Rough figures, taken from calculations and perturbed at random

crystal  space group  system  method  result
monoclinic HfO2  P21/c  In_Hf-Zr_Hf complex  approximate HSE06  charge-neutral pair binding energy 0.03 eV
α-Al2O3  -  complex of a C_O substitution and fluorine replacing an oxygen atom  approximate HSE06  binding energy (positive if they attract) (C_O(+1) + F_O(+1) → C_O–F_O(+2)) -0.16 eV
diamond cubic Si  Fd-3m  Ge_Si-S_Si pair  approximate HSE06  pair binding energy at total charge +1 0.16 eV
bulk hexagonal BN  -  Be_B-C_N pair  approximate HSE06  energy of the +1/0 transition below the conduction band bottom 5.55 eV